Wherever a method is named below, the value is a machine-learned estimate of what it would give, not a calculation or measurement. Some random noise has been added.

System: a complex of a single F interstitial and a single Ni interstitial at nearest-neighbour separation in diamond; functional: ML-predicted HSE06; defect-pair binding energy (all species neutral, positive for attraction): about 4.6 eV.
Next is one Bi atom in place of a host Se atom and Sn at a site normally held by W on neighbouring sites in monolayer WSe2, where ML-predicted HSE06 puts the neutral complex binding energy at 1.0 eV.
Using ML-predicted HSE06, we find that the defect-pair binding energy for the Sb_O substitutional defect and Cd substituting for In in adjacent positions in the In2O3 (Ia-3) lattice (remark: all defects neutral) is 2.21 eV.
Q: What is the ML-predicted HSE06 binding energy (drop in energy from two distant neutral defects to one neutral pair) for a pair of adjacent defects in CaF2 comprising Se on the F sublattice and Te substituting for F? A: 1.8 eV.
Based on ML-predicted HSE06, the neutral binding energy (referenced to the two isolated neutral defects, positive if pairing is favoured) for a single Zr atom replacing In directly beside interstitial N in In2O3 (Ia-3) is estimated at 2.0 eV.
ML-predicted HSE06 predicts the binding energy (energy released when two neutral defects form a neutral pair) for one N atom in an interstitial position in the first coordination shell of Si on the N sublattice in cubic BN to be 4.0 eV.
The ML-predicted HSE06 defect binding energy (pair and separate parts all uncharged, positive means bound) for a defect pair in CdTe with the Hf interstitial next to a single Pd atom replacing Cd is 2.1 eV.
Note that the ML-predicted HSE06 association energy (energy released on pairing, with all species neutral) for the nearest-neighbour pair of Al at an interstitial site and an interstitial Cr atom in rhombohedral LaAlO3 is 1.8 eV.
